Throughout this document, values are a machine-learned model's estimates of what the named functional would produce, not calculations or measurements. Some random noise has been added.

Evaluating the work of adhesion (energy per area to part the interface into relaxed surfaces, leaving the impurity where the energy is lower) for the Rh(111)/TiO2(101) (rutile type) stack with Mg at a dose of 3.0e14 cm^-2 between the layers (remark: this method failed a lab check: a work of adhesion's change between two substrates) with ML-estimated r²SCAN+rVV10 gives 1.63 J/m^2.
ML-estimated r2SCAN meta-GGA bulk-to-interface transfer energy (dopant energy at the best interface site minus that in the semiconductor) for interstitial Ni at an interface site in the Be (hcp)/Si(110) stack (remark: an idealized interface): about -1.57 eV.
Based on ML-estimated HSE06 hybrid DFT, the pair binding energy for neutral defects (positive if bound) for the (N_i + Fe_i) complex in diamond-cubic germanium (Fd-3m) is estimated at about 2.04 eV.
If you need the E$_{bind}$ for neutral defects (> 0 is attractive) for a Co interstitial defect neighboring a Cu interstitial defect in zinc blende Si$_{0.5}$Ge$_{0.5}$ (F-43m, cubic, long-range-ordered alloy), ML-estimated HSE06 hybrid DFT gives 0.4 eV.
For substitutional Be at the buried interface of a-CaO-covered Si(100) (remark: an idealized interface; a learned potential made the glass), we find the ML-estimated r2SCAN meta-GGA segregation energy (best interface site versus semiconductor bulk, negative values favour pile-up) to be -1.0 eV.
